Estimates for ideal, clean interfaces

- Pm-3m LaPb3(111) deposited on P6_3/mmc MoTe2(0001): ML-predicted r2SCAN+rVV10 (remark: this method failed a lab check: work of separation) interface separation energy 0.52 J m-2
- Fddd TiSi2(001) on Fm-3m CaSe(100): ML-predicted r2SCAN+rVV10 (remark: this method failed a lab check: work of separation) interface separation energy 0.96 J m-2
- P31c Si3N4(10-10) deposited on P2_1/c Ca3WO6(010): ML-predicted r2SCAN+rVV10 interface separation energy 3.17 J m-2
- Fm-3m Ni(111) deposited on Fm-3m LaTe(100): ML-predicted r2SCAN+rVV10 interface separation energy 2.3 J m-2
- F-43m DyNiSb(100) deposited on P2_12_12_1 BeO2H2(001): ML-predicted r2SCAN+rVV10 interface separation energy 1.02 J m-2
- Ta-ended TaB2(0001)/Ni(001) interface: ML-predicted r2SCAN+rVV10 (remark: this method has passed no lab check, and failed one on pairs that react) work of interfacial separation per unit area 5.43 J m-2
- Pm-3m TiTc(111) on Pnma CsPbBr3(010): ML-predicted r2SCAN+rVV10 (remark: this method failed a lab check: work of separation) interface separation energy 1.69 J m-2
- Im-3m Li(110) deposited on P2/c GdTaO4(001): ML-predicted r2SCAN+rVV10 (remark: this method failed a lab check: work of separation) interface separation energy 1.47 J m-2
- I4_1md NbP(001) deposited on Pm-3m TiRe(100): ML-predicted r2SCAN+rVV10 interface separation energy 4.93 J m-2
- Pnma Ir3Si4(100) deposited on Pnma SrRuO3(010): ML-predicted r2SCAN+rVV10 interface separation energy 3.6 J m-2
- I4/mmm NbGa3(101) deposited on R3m RbIO3(11-20): ML-predicted r2SCAN+rVV10 (remark: this method failed a lab check: work of separation) interface separation energy 1.55 J m-2
- R-3m Ti5Al2C3(0001) deposited on P-3m1 SrZn2P2(0001): ML-predicted r2SCAN+rVV10 (remark: this method failed a lab check: work of separation) interface separation energy 2.78 J m-2
- Fm-3m PbTe(110) on F-43m Li2AgSb(110): ML-predicted r2SCAN+rVV10 interface separation energy 0.98 J m-2
- Pm-3m ScPt(110) deposited on F-43m InP(100): ML-predicted r2SCAN+rVV10 (remark: this method failed a lab check: work of separation) interface separation energy 2.09 J m-2
- Fm-3m YP(100) on Fm-3m Co2MnGe(100): ML-predicted r2SCAN+rVV10 interface separation energy 3.19 J m-2
- I4_1md NbP(001) deposited on Pnnm RuSb2(010): ML-predicted r2SCAN+rVV10 (remark: this method failed a lab check: work of separation) interface separation energy 2.69 J m-2
- Im-3m Na(100) deposited on Fm-3m Li3Sb(100): ML-predicted r2SCAN+rVV10 (remark: this method failed a lab check: work of separation) interface separation energy 0.59 J m-2
- R-3m KErTe2(10-14) deposited on Pm-3m Ca3SnO(110): ML-predicted r2SCAN+rVV10 interface separation energy 0.76 J m-2
- Pnnm Zr2Se(010) on Fm-3m Pt(111): ML-predicted r2SCAN+rVV10 interface separation energy 4.62 J m-2
- Fm-3m NbC(100) deposited on Cmcm SrSn(001): ML-predicted r2SCAN+rVV10 interface separation energy 1.05 J m-2
- CaF2(111)/Pb(001) interface: ML-predicted r2SCAN+rVV10 (remark: this method failed a lab check: a work of adhesion's change between two substrates) work of interfacial separation per unit area 0.27 J m-2
- Fm-3m ZrB12(100) on Fd-3m ZrMo2(110): ML-predicted r2SCAN+rVV10 interface separation energy 5.09 J m-2
- Pbcn Mo2C(101) deposited on R-3m PtCoO2(01-12): ML-predicted r2SCAN+rVV10 interface separation energy 3.06 J m-2
- P6_3/mcm Ta5N6(0001) deposited on Fm-3m Co2FeAl(111): ML-predicted r2SCAN+rVV10 interface separation energy 2.68 J m-2
- P6_3/mmc Be(0001) deposited on Pnma SrY2O4(001): ML-predicted r2SCAN+rVV10 (remark: this method failed a lab check: work of separation) interface separation energy 1.55 J m-2
- Pnma Ni2Si(100) on Fm-3m BaS(100): ML-predicted r2SCAN+rVV10 (remark: this method failed a lab check: work of separation) interface separation energy 1.15 J m-2
- Pnma MoO3(100) on Pm-3m CsCl(110): ML-predicted r2SCAN+rVV10 interface separation energy 0.23 J m-2
- C2/m Ni3Sn4(100) deposited on P4/nmm ThOSe(001): ML-predicted r2SCAN+rVV10 (remark: this method failed a lab check: work of separation) interface separation energy 1.25 J m-2
- Fm-3m Al(111) deposited on C2/m NbAs2(20-1): ML-predicted r2SCAN+rVV10 interface separation energy 1.8 J m-2
- P6_3/mmc Be(10-11) deposited on Cmcm La3TaO7(110): ML-predicted r2SCAN+rVV10 (remark: this method failed a lab check: work of separation) interface separation energy 1.76 J m-2
- Fm-3m Al(100) on Fm-3m Ag(100): ML-predicted r2SCAN+rVV10 interface separation energy 2.29 J m-2
- Im-3m Ir3Ge7(100) on Pm-3m ScPd3(100): ML-predicted r2SCAN+rVV10 interface separation energy 2.97 J m-2